Calculated results with some random noise added

HfZrO4 (space group Pc), C on O's site next to Ti on Hf's site, an ordered alloy / approximate HSE (remark: some electrons of C_O–Ti_Hf(-3) may be the host's own) / (-3/-2) triple acceptor level above the valence band 4.82 eV
CuAu-type In0.5Ga0.5As, silicon replacing gallium paired with a vacant arsenic site, ordered alloy phase / approximate HSE / pairing energy (energy released on pairing) for neutral pair from neutral constituents -0.15 eV
wurtzite aluminum nitride, scandium replacing aluminum paired with titanium replacing aluminum / approximate HSE / pairing energy (energy released on pairing) for Sc_Al^× + Ti_Al^× ⇌ (Sc_Al-Ti_Al)^× -0.05 eV
α-quartz SiO2 (space group P3221), Mg on Si's site next to P on Si's site / approximate HSE (remark: the host may rearrange around Mg_Si–P_Si(+1)) / (0/+1) donor level above the valence band 1.26 eV
diamond cubic Si (space group Fd-3m), S on Si's site next to interstitial Cl / approximate HSE / pairing energy (energy released on pairing) for S_Si^× + Cl_i^• ⇌ (S_Si-Cl_i)^• 1.7 eV
SiC (space group P63mc), O migration by the interstitial mechanism, 4H, charge 0 / approximate r²SCAN / migration barrier in the (0 0 1) plane 2.88 eV
HfO2 (space group P21/c), Cu migration by the interstitial mechanism, monoclinic, charge +2, unpaired electrons: 1 / approximate r²SCAN / migration barrier for 3D percolation 3.89 eV
α-Al2O3 (space group R-3c), Hf on Al's site next to Zr on Al's site / approximate HSE (remark: some electrons of Hf_Al–Zr_Al(-3) may be the host's own) / (-3/-2) triple acceptor level above the valence band 8.22 eV
disilicon dinitride oxide (space group Cmc2_1, no. 36), fluorine replacing oxygen paired with phosphorus replacing silicon / approximate HSE (remark: the host may rearrange around F_O(0)) / pairing energy (energy released on pairing) for neutral pair from neutral constituents 4.27 eV
HfSiO4 (space group I41/amd), P on Si's site next to interstitial H / approximate HSE / (-2/0) transition level above the valence band 6.34 eV
β-silicon nitride, oxygen replacing nitrogen paired with hydrogen at an interstitial site / approximate HSE (remark: the host may rearrange around O_N–H_i(0)) / pairing energy (energy released on pairing) for O_N^• + H_i′ ⇌ (O_N-H_i)^× 2.74 eV
wurtzite GaN (space group P63mc), S on N's site next to S on N's site / approximate HSE / pairing energy (energy released on pairing) for S_N^• + S_N^• ⇌ (S_N-S_N)^•• -0.73 eV
germanium (space group Fd-3m, no. 227), beryllium interstitial migration, diamond-cubic, q = +2 / approximate r²SCAN / migration barrier for 3D percolation 0.06 eV
monoclinic gallia, fluorine replacing oxygen paired with hafnium replacing gallium / approximate HSE / pairing energy (energy released on pairing) for F_O^• + Hf_Ga^• ⇌ (F_O-Hf_Ga)^•• -0.5 eV
zinc-blende indium(III) phosphide (space group F-43m, no. 216), beryllium replacing indium paired with a vacant indium site / approximate HSE (remark: Be_In–v_In(0) can rearrange into a lower defect; the host may rearrange around Be_In–v_In(0); Be_In–v_In can rearrange into a lower defect; v_In(0) can rearrange into a lower defect; the host may rearrange around v_In(0); v_In can rearrange into a lower defect) / pairing energy (energy released on pairing) for Be_In′ + Va_In^× + h⁺ ⇌ (Be_In-Va_In)^× 2.03 eV
zinc-blende GaAs (space group F-43m), Sn on Ga's site next to Zn on Ga's site / approximate HSE / pairing energy (energy released on pairing) for neutral pair from neutral constituents 1.77 eV